Within ML-r²SCAN with HSE06 band edges, Zr_La in SrLaInO4 in Pca2_1, No. 29 (in the growth that favours it most) (remark: further charges may be stable) is found to have a charge-state +1 formation energy (EF at the VB maximum) of -1.32 eV.

Within ML-r²SCAN+rVV10, CoBi4 in Ia-3d, No. 230 is found to have a Debye temperature TD of 138 K.

Y11Nb3O24 in P1, No. 1 was studied in ML-DFT-r2SCAN, where its isochoric specific heat capacity (298 K) equals 0.456 kJ/(kg K).

Within ML-DFT-r2SCAN, La3Mg16Cu7Ni14 in Pm, No. 6 is found to have a ΔHf (incl. SOC) of -0.12 eV atom⁻¹.

Within ML-DFT-r2SCAN, Li3Mn4CuP4 in P-42m, No. 111 is found to have a modulus of elasticity of 113 GPa.

chalcopyrite CuAlTe2 was studied in ML-r²SCAN+rVV10 and r²SCAN, where its mean longitudinal optical phonon energy equals 34.7 meV.

Within ML-DFT-r2SCAN, PrZn2Tc2 in I4/mmm, No. 139 is found to have an Im ε_inter at ħω = 1.5 eV of 32.3.

Within ML-r²SCAN+rVV10 shifted to the HSE06 gap, C20H14N2O8 in P-1 is found to have an estimated absorption onset energy minus bandgap of 0.061 eV.